barium cadmium arsenide (Ba₃Cd₂As₄) in C2/m, monoclinic
functional: ML-r²SCAN+rVV10
estimated band gap: 0.0 eV